Estimates for ideal, clean interfaces

crystal & theory & remark & work of separation W_sep [J m-2] \\
\hline
film of LaNi2 (100) (Fd-3m) on IrO2 (110) (P42/mnm) & ML-r2SCAN+rVV10 & - & 3.7 \\
film of Ag2GeS3 (100) (Cmc21) on CdTe (110) (F-43m) & ML-r2SCAN+rVV10 & - & 0.3 \\
film of Rb2S3 (010) (Cmc21) on CaHBr (001) (P4/nmm) & ML-r2SCAN+rVV10 & - & 0.2 \\
film of LaSn3 (111) (Pm-3m) on Pd3P2S8 (0001) (P-3m1) & ML-r2SCAN+rVV10 & this method failed a lab check: work of separation & 0.4 \\
film of CuI (10-10) (P63mc) on Al2O3 (0001) (R-3c) & ML-r2SCAN+rVV10 & - & 0.6 \\
film of MgS (100) (Fm-3m) on LaSF (001) (P4/nmm) & ML-r2SCAN+rVV10 & - & 0.3 \\
film of WB (001) (I41/amd) on ZrGe2 (021) (Cmcm) & ML-r2SCAN+rVV10 & - & 2.5 \\
Pm-3m NdZn(100) on P6/mmm HfB2(11-20) & ML-r2SCAN+rVV10 & - & 3.7 \\
Pa-3 MgTe2(100) on Fm-3m SrO(100) & ML-r2SCAN+rVV10 & - & 0.4 \\
film of Mo2GaC (0001) (P63/mmc) on Cr5B3 (112) (I4/mcm) & ML-r2SCAN+rVV10 & - & 5.6 \\
film of YH2 (111) (Fm-3m) on TaC (100) (Fm-3m) & ML-r2SCAN+rVV10 & - & 2 \\
film of PdHg (110) (P4/mmm) on Si (111) (Fd-3m) & ML-r2SCAN+rVV10 & this method failed a lab check: work of separation & 2.3 \\
film of Na (111) (Im-3m) on Tm2O2S (0001) (P-3m1) & ML-r2SCAN+rVV10 & this method failed a lab check: work of separation & 1.1 \\
film of LaPd3 (110) (Pm-3m) on Nb3Al2C (110) (P4132) & ML-r2SCAN+rVV10 & - & 4.3 \\
film of YPt2 (111) (Fd-3m) on Hf2Ge (112) (I4/mcm) & ML-r2SCAN+rVV10 & - & 4.3 \\
film of KBiS2 (10-14) (R-3m) on KLuS2 (10-14) (R-3m) & ML-r2SCAN+rVV10 & - & 0.9 \\
P6/mmm NbB2(0001) on Pnma BaCl2(001) & ML-r2SCAN+rVV10 & this method failed a lab check: work of separation & 0.7 \\
film of IrSi (011) (Pnma) on SrS (100) (Fm-3m) & ML-r2SCAN+rVV10 & this method failed a lab check: work of separation & 1 \\
film of SrMg (100) (Pm-3m) on ZrGe (110) (Pnma) & ML-r2SCAN+rVV10 & - & 1.9 \\
film of Cu2CdSnTe4 (001) (I-42m) on LaOF (001) (P4/nmm) & ML-r2SCAN+rVV10 & - & 0.3 \\
film of C (110) (Fd-3m) on CaWO4 (001) (I41/a) & ML-r2SCAN+rVV10 & - & 1.4 \\
film of BaNbO3 (110) (Pm-3m) on Au (111) (Fm-3m) & ML-r2SCAN+rVV10 & - & 1.3 \\
Fe (110)/Mo2N (001) stack & ML-r2SCAN+rVV10 & this method has passed no lab check, and failed one on pairs that react & 4 \\
film of TaN (10-10) (P-6m2) on Ti2C (110) (Fd-3m) & ML-r2SCAN+rVV10 & - & 3.1 \\